# Properties predicted by machine learning for possibly hypothetical materials

ML-HSE06 run on rhombohedral PbYTiAs3O12 (R3c) finished: ε_inf = 3.46
ML-r2SCANh run on rhombohedral strontium calcium beryllium nitride (SrCaBe4N4) (R-3m) finished: ε_inf = 4.82
ML-r²SCAN run on trigonal SrSnAs2O8 (P-3) finished: ε_inf = 3.13
ML-r2SCAN and HSE06 run on triclinic Ga31SbO48 (P1) finished: ε_inf = 3.88